Estimated by a model fitted to DFT

P-3m1 CaZn2P2(10-11) on Pnma YCuS2(101) was studied in estimated r2SCAN+rVV10, where its work per unit area to separate the interface into two free surfaces equals 0.87 J/m2.
Fm-3m ScSb(100) on P213 RhSi(100) was studied in estimated r2SCAN+rVV10, where its work per unit area to separate the interface into two free surfaces equals 1.64 J/m2.
Within estimated r2SCAN+rVV10, CsCl (110) (Pm-3m) on KSmS2 (10-14) (R-3m) is found to have a work per unit area to separate the interface into two free surfaces of 0.4 J/m2.
Ti2AlC (0001) (P6_3/mmc) on La4Ti3O12 (01-12) (R-3) was studied in estimated r2SCAN+rVV10 (remark: this method failed a lab check: work of separation), where its work per unit area to separate the interface into two free surfaces equals 2.07 J/m2.
TaC (100) (Fm-3m) on Rb2TeCl6 (100) (Fm-3m) was studied in estimated r2SCAN+rVV10 (remark: this method failed a lab check: work of separation), where its work per unit area to separate the interface into two free surfaces equals 0.39 J/m2.
Ta3B2 (100) (P4/mbm) on Ba2ZnN2 (101) (I4/mmm) was studied in estimated r2SCAN+rVV10 (remark: this method failed a lab check: work of separation), where its work per unit area to separate the interface into two free surfaces equals 1.68 J/m2.
Ba4Sb2O (001) (I4/mmm) on 4H SiC (11-20) was studied in estimated r2SCAN+rVV10, where its work per unit area to separate the interface into two free surfaces equals 1.2 J/m2.
Within estimated r2SCAN+rVV10, HfSi (110) (Pnma) on SrRuO3 (010) (Pnma) is found to have a work per unit area to separate the interface into two free surfaces of 3.45 J/m2.
the interface between Ni (001) and HfN (001) was studied in estimated r2SCAN+rVV10 (remark: this method has passed no lab check, and failed one on pairs that react), where its reversible work per unit area to separate the interface into two free surfaces equals 3.75 J/m2.
Within estimated r2SCAN+rVV10, Pd (100) (Fm-3m) on SrF2 (110) (Fm-3m) (remark: this method failed a lab check: work of separation) is found to have a work per unit area to separate the interface into two free surfaces of 0.65 J/m2.
Within estimated r2SCAN+rVV10, P-4m2 InGaP2(001) [zincblende (100)] on P-43m Cu3TaSe4(100) is found to have a work per unit area to separate the interface into two free surfaces of 0.87 J/m2.
TiIr3 (100) (Pm-3m) on Pd3Sn (100) (Pm-3m) was studied in estimated r2SCAN+rVV10, where its work per unit area to separate the interface into two free surfaces equals 5.52 J/m2.
Within estimated r2SCAN+rVV10, NaCl (100) (Fm-3m) on MgIn2S4 (100) (Fd-3m) is found to have a work per unit area to separate the interface into two free surfaces of 0.21 J/m2.
Within estimated r2SCAN+rVV10, NbAs (101) (I4_1md) on Rb2S5 (001) (P2_12_12_1) (remark: this method failed a lab check: work of separation) is found to have a work per unit area to separate the interface into two free surfaces of 1.93 J/m2.
VN (100) (Fm-3m) on TeO2 (101) (P4_12_12) was studied in estimated r2SCAN+rVV10 (remark: this method failed a lab check: work of separation), where its work per unit area to separate the interface into two free surfaces equals 0.8 J/m2.
Within estimated r2SCAN+rVV10, Pa-3 PtP2(100) on Fm-3m MgO(100) is found to have a work per unit area to separate the interface into two free surfaces of 0.56 J/m2.
PrAlO3 (01-12) (R-3c) on GaP (110) (F-43m) was studied in estimated r2SCAN+rVV10, where its work per unit area to separate the interface into two free surfaces equals 1.07 J/m2.
Zr5Te6 (10-10) (P-3m1) on Ta (110) (Im-3m) was studied in estimated r2SCAN+rVV10, where its work per unit area to separate the interface into two free surfaces equals 2.74 J/m2.
Within estimated r2SCAN+rVV10, C2/c BiO2(111) on R-3m Th3N4(0001) is found to have a work per unit area to separate the interface into two free surfaces of 3.37 J/m2.
Ir (111) (Fm-3m) on Sr2NBr (0001) (R-3m) was studied in estimated r2SCAN+rVV10 (remark: this method failed a lab check: work of separation), where its work per unit area to separate the interface into two free surfaces equals 0.42 J/m2.
Within estimated r2SCAN+rVV10, RuO2 (101) (P4_2/mnm) on Cr3Si (100) (Pm-3n) is found to have a work per unit area to separate the interface into two free surfaces of 3.77 J/m2.
Ti5Se4 (100) (I4/m) on NiAs (10-10) (P6_3/mmc) was studied in estimated r2SCAN+rVV10, where its work per unit area to separate the interface into two free surfaces equals 1.34 J/m2.
Within estimated r2SCAN+rVV10, HfTe5 (010) (Cmcm) on Pr2O2Te (101) (I4/mmm) (remark: this method failed a lab check: work of separation) is found to have a work per unit area to separate the interface into two free surfaces of 0.5 J/m2.
Within estimated r2SCAN+rVV10, YSi2 (001) (I4_1/amd) on AlInAs2 (100) (P-4m2) [zincblende (110)] (remark: this method failed a lab check: work of separation) is found to have a work per unit area to separate the interface into two free surfaces of 1.07 J/m2.
Fm-3m CoSi2(111) on I4/mcm Pt3Ge(101) was studied in estimated r2SCAN+rVV10, where its work per unit area to separate the interface into two free surfaces equals 3.3 J/m2.
Co (0001) (P6_3/mmc) on HfZrO4 (110) (P-1) [baddeleyite (110)] was studied in estimated r2SCAN+rVV10 (remark: this method failed a lab check: work of separation), where its work per unit area to separate the interface into two free surfaces equals 1.37 J/m2.
ZrTe (11-20) (P-6m2) on Mo2GaC (0001) (P6_3/mmc) was studied in estimated r2SCAN+rVV10, where its work per unit area to separate the interface into two free surfaces equals 2.89 J/m2.
Within estimated r2SCAN+rVV10, HfTe2 (0001) (P-3m1) on CaO2H2 (0001) (P-3m1) (remark: this method failed a lab check: work of separation) is found to have a work per unit area to separate the interface into two free surfaces of 0.24 J/m2.
Within estimated r2SCAN+rVV10, Ta2C (01-11) (P-3m1) on GdScO3 (001) (Pnma) (remark: this method failed a lab check: work of separation) is found to have a work per unit area to separate the interface into two free surfaces of 2.22 J/m2.
Within estimated r2SCAN+rVV10, V2C (110) (Pbcn) on LaInO3 (001) (Pnma) (remark: this method failed a lab check: work of separation) is found to have a work per unit area to separate the interface into two free surfaces of 3.41 J/m2.
Pt (100) (Fm-3m) on Ru2Si (100) (Pnma) was studied in estimated r2SCAN+rVV10, where its work per unit area to separate the interface into two free surfaces equals 4.45 J/m2.
Within estimated r2SCAN+rVV10, the interface between La (111) and Mo2N (101) (remark: this method has passed no lab check, and failed one on pairs that react) is found to have a reversible work per unit area to separate the interface into two free surfaces of 3.45 J/m2.